Machine-learning estimates for materials that may not exist:

Within ML-r2SCAN, Au4In8La6Rh3Zn9 (P-4m2, no. 115) is found to have an rms electron group velocity at E_F of 4.2 ×10⁵ m/s.